Predictions of a model fitted to DFT for materials that may not exist (not calculations):

[ML-r²SCAN] Al2BeGeS6 (P1, triclinic): predicted change in band gap per unit volumetric strain = 1.0 eV
[ML-r²SCAN+U] GaBiBa2O5 (P21, monoclinic): predicted change in band gap per unit volumetric strain = 0.7 eV
[ML-r²SCAN+rVV10] Sn6H8PdN3O2 (P63/m): predicted change in band gap per unit volumetric strain = 2.5 eV
[ML-r²SCAN+U+rVV10] V2Tl3Cl9 (I-43m, cubic): predicted change in band gap per unit volumetric strain = 1.3 eV
[ML-r²SCAN] SnHfBaO6 (P1, triclinic): predicted change in band gap per unit volumetric strain = -1.2 eV
[ML-r²SCAN] AlSc3Ba2O8 (C2/m, monoclinic): predicted change in band gap per unit volumetric strain = -0.7 eV
[ML-r²SCAN+rVV10] ZnP2O3Cl2 (Pnma): predicted change in band gap per unit volumetric strain = 0.7 eV
[ML-r²SCAN] CdZnS2 (P-4m2, tetragonal): predicted change in band gap per unit volumetric strain = -3.1 eV
[ML-r²SCAN+rVV10] Cu3SrBa2Sb3Se9 (P1, triclinic): predicted change in band gap per unit volumetric strain = 1.3 eV
[ML-r²SCAN] Y2CaPtO6 (P21/c): predicted change in band gap per unit volumetric strain = -2.8 eV
[ML-r²SCAN] Sn4O2IBrF2 (Pmna, orthorhombic): predicted change in band gap per unit volumetric strain = 2.8 eV
[ML-r²SCAN+rVV10] ZnCa2Sb2As2P2 (Pmmn, orthorhombic): predicted change in band gap per unit volumetric strain = 1.5 eV
[ML-r²SCAN+rVV10] AuAgY2S4 (C2/c, monoclinic): predicted change in band gap per unit volumetric strain = 3.8 eV
[ML-r²SCAN] NbInNaKO5 (P4/nmm, tetragonal): predicted change in band gap per unit volumetric strain = -2.2 eV
[ML-r²SCAN+rVV10] C25H31N2Rh (P1, triclinic): predicted change in band gap per unit volumetric strain = 0.0 eV
[ML-r²SCAN] SrGeN2 (I-42d, tetragonal): predicted change in band gap per unit volumetric strain = -5.2 eV
[ML-r²SCAN+rVV10] MgHg4S5 (P3m1, trigonal): predicted change in band gap per unit volumetric strain = -1.3 eV
[ML-r²SCAN] TiF2 (Cmce): predicted change in band gap per unit volumetric strain = 0.8 eV
[ML-r²SCAN] Eu2Er6SnS13 (Pm) (remark: 4f levels left out): predicted change in band gap per unit volumetric strain = 1.3 eV
[ML-r²SCAN] FeCs2Cl6 (I4/mmm, tetragonal): predicted change in band gap per unit volumetric strain = 0.9 eV
[ML-r²SCAN+rVV10] Al2SbAs (I-42d, tetragonal): predicted change in band gap per unit volumetric strain = 1.5 eV
[ML-r²SCAN+U] V2Mn2O7 (P21/c, monoclinic): predicted change in band gap per unit volumetric strain = 4.7 eV
[ML-r²SCAN] CdOHF (Pnma, orthorhombic): predicted change in band gap per unit volumetric strain = -1.1 eV
[ML-r²SCAN] KTl3Ag10GeS9 (Pc): predicted change in band gap per unit volumetric strain = 0.6 eV
[ML-r²SCAN] Ga2TeS2 (Imm2, orthorhombic): predicted change in band gap per unit volumetric strain = -0.6 eV
[ML-r²SCAN] CaNa2F4 (Fddd, orthorhombic): predicted change in band gap per unit volumetric strain = -4.8 eV
[ML-r²SCAN] Ra3I2F4 (Imma, orthorhombic): predicted change in band gap per unit volumetric strain = -1.9 eV
[ML-r²SCAN] NaBr (P63mc): predicted change in band gap per unit volumetric strain = -2.0 eV
[ML-r²SCAN] SnTl4S4 (Pnma, orthorhombic): predicted change in band gap per unit volumetric strain = 2.2 eV
[ML-r²SCAN] Ca3N2 (C2/m): predicted change in band gap per unit volumetric strain = -4.1 eV
[ML-r²SCAN+rVV10] Sc2BaTe4 (Pnma, orthorhombic): predicted change in band gap per unit volumetric strain = 2.6 eV
[ML-r²SCAN+U] SrMg14MnO16 (Pmmm): predicted change in band gap per unit volumetric strain = -3.3 eV